Machine-learning estimates, not calculations

Ru2Si(010) deposited on Na2Te(110) / estimated r²SCAN+rVV10 (remark: this method failed a lab check: work of separation) / separation work 1.23 J/m2
P63/mmc Mg(10-10) on P-6m2 MoP(10-10) / estimated r²SCAN+rVV10 / separation work 2.2 J/m2
Cr3C2(100) deposited on Fe(110) / estimated r²SCAN+rVV10 / separation work 5 J/m2
ZnIn2Se4(001) deposited on orthorhombic CaSnO3(010) / estimated r²SCAN+rVV10 / separation work 1.21 J/m2
WS2(0001) deposited on Bi2Te2Se(0001) / estimated r²SCAN+rVV10 / separation work 0.25 J/m2
CoSi(100) deposited on VN(100) / estimated r²SCAN+rVV10 / separation work 1.81 J/m2
tetragonal YSi2(001) deposited on Ti3B4(001) / estimated r²SCAN+rVV10 / separation work 3.14 J/m2
AgAlO2(10-10) deposited on AlSb(110) / estimated r²SCAN+rVV10 / separation work 1.33 J/m2
MgSc2S4(100) deposited on Ba3GeO(010) / estimated r²SCAN+rVV10 / separation work 1.81 J/m2
Fm-3m Pb(100) on I4/mmm Y2BiO2(103) / estimated r²SCAN+rVV10 / separation work 0.7 J/m2
Cmcm NiB(010) on Fd-3m LuRh2(100) / estimated r²SCAN+rVV10 / separation work 3.33 J/m2
W(110) bonded to Sr-terminated SrZrO3(010) (orthorhombic perovskite type) / estimated r²SCAN+rVV10 (remark: this method failed a lab check: a work of adhesion's change between two substrates) / ideal work of separation (W_sep) 1.25 J/m2